Estimates for ideal, clean interfaces

Within estimated r2SCAN+rVV10, Ti$_3$AlC$_2$ (0001) [P6$_3$/mmc] deposited on Zr (10$\bar{1}$1) [P6$_3$/mmc] is found to have a work of separation of 3.62 J/m². V$_3$Si (110) [Pm$\bar{3}$n] deposited on ZnS (110) [F$\bar{4}$3m] was studied in estimated r2SCAN+rVV10 (remark: this method failed a lab check: work of separation), where its work of separation equals 2.52 J/m². NbN (100) [Fm$\bar{3}$m] deposited on DyNiSb (110) [F$\bar{4}$3m] was studied in estimated r2SCAN+rVV10 (remark: this method failed a lab check: work of separation), where its work of separation equals 1.76 J/m². Within estimated r2SCAN+rVV10, ZrSi$_2$ (001) [Cmcm] deposited on SrO (100) [Fm$\bar{3}$m] (remark: this method failed a lab check: work of separation) is found to have a work of separation of 1.23 J/m². CdTe (110) [F$\bar{4}$3m] deposited on ZnSnAs$_2$ (110) [I$\bar{4}$2d] was studied in estimated r2SCAN+rVV10, where its work of separation equals 0.49 J/m². Within estimated r2SCAN+rVV10, Ir (111) on Ni$_2$Si (101) (remark: this method has passed no lab check, and failed one on pairs that react) is found to have a work of separation of 4.64 J/m². Within estimated r2SCAN+rVV10, Ti (10$\bar{1}$0) [P6$_3$/mmc] deposited on PdCoO$_2$ (01$\bar{1}$5) [R$\bar{3}$m] is found to have a work of separation of 5.7 J/m². Within estimated r2SCAN+rVV10, CuI (111)A [F$\bar{4}$3m] deposited on AlSb (111)A [F$\bar{4}$3m] is found to have a work of separation of 0.68 J/m². Within estimated r2SCAN+rVV10, PbSe (111) [Fm$\bar{3}$m] deposited on HfSe$_2$ (0001) [P$\bar{3}$m1] is found to have a work of separation of 0.26 J/m². Within estimated r2SCAN+rVV10, Pnma TiSi(210) on Pnnm FeP2(010) (remark: this method failed a lab check: work of separation) is found to have a work of separation of 2.53 J/m². LaBi (100) [Fm$\bar{3}$m] deposited on HfRu (100) [Pm$\bar{3}$m] was studied in estimated r2SCAN+rVV10, where its work of separation equals 3.19 J/m². Within estimated r2SCAN+rVV10, Y$_3$Ge$_5$ (001) [Fdd2] deposited on CuInO$_2$ (01$\bar{1}$2) [R$\bar{3}$m] (remark: this method failed a lab check: work of separation) is found to have a work of separation of 1.17 J/m².